Surrogate-model predictions

With ML-HSE06, we obtain for As on C's site next to Ru on C's site in 4H-SiC a binding energy for all-neutral constituents of 0.92 eV.

With ML-HSE06, we obtain for the first-neighbour pair formed by the Te-on-O substitution and one N atom in place of a host O atom in α-Al2O3 (remark: shallow levels aren't counted) a ε(0/-1) above the valence band maximum of 3.51 eV.

Calculations on N on Ga's site next to Sb on Ga's site in wurtzite GaN [P63mc] with estimated HSE06 (remark: shallow levels aren't counted) yield a +3/+2 level relative to the VBM of 0.49 eV.

With estimated HSE06, we obtain for a complex of tungsten replacing a hafnium atom and a zirconium atom occupying a hafnium site in ferroelectric orthorhombic HfO2 a defect-pair binding energy for W_Hf(-4) + Zr_Hf(0) → W_Hf–Zr_Hf(-4) of 0.17 eV.

Calculations on Ni at an interstitial site immediately neighbouring Y substituting for Zr in monoclinic ZrO2 with ML-estimated HSE06 yield a charge-conserving binding energy for Y_Zr(-1) + Ni_i(+3) → Y_Zr–Ni_i(+2) of 0.83 eV.